# Learned estimates of DFT results for known or invented materials (not simulated directly)

Calculations on β-Al0.5Ga1.5O3/β-Al1.25In0.25Ga0.5O3 on β-Al1.5In0.5O3(−201) with an ML model of a dielectric-dependent hybrid + SOC (remark: this method failed a lab check) yield a conduction band offset E$_{c}$(β-Al$_{1.25}$In$_{0.25}$Ga$_{0.5}$O$_{3}$) − E$_{c}$(β-Al$_{0.5}$Ga$_{1.5}$O$_{3}$) of 0.45 eV.
Calculations on the BaTi$_{0.75}$Zr$_{0.25}$O$_{3}$/calcium stannate interface, pseudomorphic on SrTiO$_{3}$(001) with an ML model of a dielectric-dependent hybrid + SOC (remark: this method failed a lab check) yield a conduction band offset E$_{c}$(CaSnO$_{3}$) − E$_{c}$(BaZr$_{0.25}$Ti$_{0.75}$O$_{3}$) of 0.90 eV.
With an ML model of a dielectric-dependent hybrid + SOC, we obtain for the SrHf$_{0.5}$Zr$_{0.5}$O$_{3}$/lanthanum scandate interface, pseudomorphic on CaZrO$_{3}$(001) (remark: this method failed a lab check) a conduction band offset E$_{c}$(LaScO$_{3}$) − E$_{c}$(SrZr$_{0.5}$Hf$_{0.5}$O$_{3}$) of 0.63 eV.
Calculations on the strontium stannate/Bi$_{0.5}$Y$_{0.5}$ScO$_{3}$ interface, pseudomorphic on SrZr$_{0.5}$Ti$_{0.5}$O$_{3}$(001) with an ML model of a dielectric-dependent hybrid + SOC (remark: this method failed a lab check) yield a conduction band offset E$_{c}$(Y$_{0.5}$Bi$_{0.5}$ScO$_{3}$) − E$_{c}$(SrSnO$_{3}$) of 1.43 eV.
Calculations on the strontium germanate/BiSc$_{0.75}$Ga$_{0.25}$O$_{3}$ interface, pseudomorphic on KTa$_{0.5}$Nb$_{0.5}$O$_{3}$(001) with an ML model of a dielectric-dependent hybrid + SOC (remark: this method failed a lab check) yield a conduction band offset E$_{c}$(BiGa$_{0.25}$Sc$_{0.75}$O$_{3}$) − E$_{c}$(SrGeO$_{3}$) of 2.15 eV.
With an ML model of a dielectric-dependent hybrid + SOC, we obtain for the β-In$_{0.5}$Al$_{0.5}$GaO$_{3}$/β-AlGa$_{0.5}$In$_{0.5}$O$_{3}$ interface, pseudomorphic on β-AlIn$_{0.25}$Ga$_{0.75}$O$_{3}$($\bar{2}$01) (remark: this method failed a lab check) a conduction band offset E$_{c}$(β-AlIn$_{0.5}$Ga$_{0.5}$O$_{3}$) − E$_{c}$(β-Al$_{0.5}$In$_{0.5}$GaO$_{3}$) of 0.20 eV.
With an ML model of a dielectric-dependent hybrid + SOC, we obtain for the K$_{0.5}$Na$_{0.5}$Ta$_{0.5}$Nb$_{0.5}$O$_{3}$/Bi$_{0.5}$Y$_{0.5}$GaO$_{3}$ interface, pseudomorphic on K$_{0.5}$Ag$_{0.5}$NbO$_{3}$(001) (remark: this method failed a lab check) a conduction band offset E$_{c}$(Y$_{0.5}$Bi$_{0.5}$GaO$_{3}$) − E$_{c}$(K$_{0.5}$Na$_{0.5}$Ta$_{0.5}$Nb$_{0.5}$O$_{3}$) of 1.65 eV.
With an ML model of a dielectric-dependent hybrid + SOC, we obtain for the sodium tantalate/lanthanum aluminate interface, pseudomorphic on CaZr$_{0.5}$Ge$_{0.5}$O$_{3}$(001) (remark: this method failed a lab check) a conduction band offset E$_{c}$(LaAlO$_{3}$) − E$_{c}$(NaTaO$_{3}$) of 1.39 eV.
Calculations on the La$_{0.5}$Bi$_{0.5}$Lu$_{0.5}$Y$_{0.5}$O$_{3}$/lead zirconate interface, pseudomorphic on KTa$_{0.75}$Nb$_{0.25}$O$_{3}$(001) with an ML model of a dielectric-dependent hybrid + SOC (remark: this method failed a lab check) yield a conduction band offset E$_{c}$(PbZrO$_{3}$) − E$_{c}$(La$_{0.5}$Bi$_{0.5}$Lu$_{0.5}$Y$_{0.5}$O$_{3}$) of -1.02 eV.
Calculations on the β-Ga$_{1.75}$In$_{0.25}$O$_{3}$/β-AlGaO$_{3}$ interface, pseudomorphic on β-Al$_{1.5}$Ga$_{0.5}$O$_{3}$(010) with an ML model of a dielectric-dependent hybrid + SOC (remark: this method failed a lab check) yield a conduction band offset E$_{c}$(β-AlGaO$_{3}$) − E$_{c}$(β-In$_{0.25}$Ga$_{1.75}$O$_{3}$) of 1.50 eV.
With an ML model of a dielectric-dependent hybrid + SOC, we obtain for β-Ga2O3/β-Al1.5Ga0.5O3 on β-Al0.75In0.25GaO3(010) (remark: this method failed a lab check) a conduction band offset E$_{c}$(β-Al$_{1.5}$Ga$_{0.5}$O$_{3}$) − E$_{c}$(β-Ga$_{2}$O$_{3}$) of 1.47 eV.
With an ML model of a dielectric-dependent hybrid + SOC, we obtain for PbTiO3/LaAlO3 on GdScO3(001) (remark: this method failed a lab check) a conduction band offset E$_{c}$(LaAlO$_{3}$) − E$_{c}$(PbTiO$_{3}$) of 1.91 eV.
Calculations on the β-AlGa$_{0.5}$In$_{0.5}$O$_{3}$/β-Ga$_{1.75}$In$_{0.25}$O$_{3}$ interface, pseudomorphic on β-Al$_{0.5}$Ga$_{1.5}$O$_{3}$(001) with an ML model of a dielectric-dependent hybrid + SOC (remark: this method failed a lab check) yield a conduction band offset E$_{c}$(β-In$_{0.25}$Ga$_{1.75}$O$_{3}$) − E$_{c}$(β-AlIn$_{0.5}$Ga$_{0.5}$O$_{3}$) of -0.25 eV.
Calculations on the β-Ga$_{1.75}$In$_{0.25}$O$_{3}$/β-Al$_{0.25}$In$_{0.25}$Ga$_{1.5}$O$_{3}$ interface, pseudomorphic on β-Al$_{0.25}$In$_{0.5}$Ga$_{1.25}$O$_{3}$(010) with an ML model of a dielectric-dependent hybrid + SOC (remark: this method failed a lab check) yield a conduction band offset E$_{c}$(β-Al$_{0.25}$In$_{0.25}$Ga$_{1.5}$O$_{3}$) − E$_{c}$(β-In$_{0.25}$Ga$_{1.75}$O$_{3}$) of 0.20 eV.
With an ML model of a dielectric-dependent hybrid + SOC, we obtain for PbTi0.25Ge0.75O3/CaTiO3 on BaSnO3(001) (remark: this method failed a lab check) a conduction band offset E$_{c}$(CaTiO$_{3}$) − E$_{c}$(PbTi$_{0.25}$Ge$_{0.75}$O$_{3}$) of 0.42 eV.
With an ML model of a dielectric-dependent hybrid + SOC, we obtain for KTa0.5Sb0.5O3/PbZrO3 on BaZr0.75Ti0.25O3(001) (remark: this method failed a lab check) a conduction band offset E$_{c}$(PbZrO$_{3}$) − E$_{c}$(KTa$_{0.5}$Sb$_{0.5}$O$_{3}$) of 0.17 eV.